Estimates for ideal, clean interfaces

We ran estimated r²SCAN+rVV10 on Tl2PtCl6(111) [Fm-3m] with a Rh(111) [Fm-3m] overlayer (remark: this method failed a lab check: work of separation) and found that its W_sep is 1.06 J m⁻². When CoAl2O4(100) [Fd-3m] with an YSi2(001) [I41/amd] overlayer is calculated with estimated r²SCAN+rVV10 (remark: this method failed a lab check: work of separation), the W_sep is 1.96 J m⁻². When Pb2ZrTiO6(110) [I4mm] [perovskite (100)] with a ZnIn2Se4(100) [I-4] overlayer is calculated with estimated r²SCAN+rVV10, the W_sep is 0.28 J m⁻². When I-42d ZnSiAs2(110) on R-3m MgAl2Se4(0001) is calculated with estimated r²SCAN+rVV10, the W_sep is 0.18 J m⁻². When NiMnSb(110) [F-43m] with a NdTe(100) [Fm-3m] overlayer is calculated with estimated r²SCAN+rVV10, the W_sep is 1.31 J m⁻². We ran estimated r²SCAN+rVV10 on Pnma Ca3SiO(110) on P63mc GaN(0001)A and found that its W_sep is 2.74 J m⁻². When FeNi3(111) [Pm-3m] with a Bi(0001) [R-3m] overlayer is calculated with estimated r²SCAN+rVV10, the W_sep is 1.43 J m⁻². We ran estimated r²SCAN+rVV10 on R-3m PdCoO2(01-15) on Fm-3m Yb(100) and found that its W_sep is 3.24 J m⁻².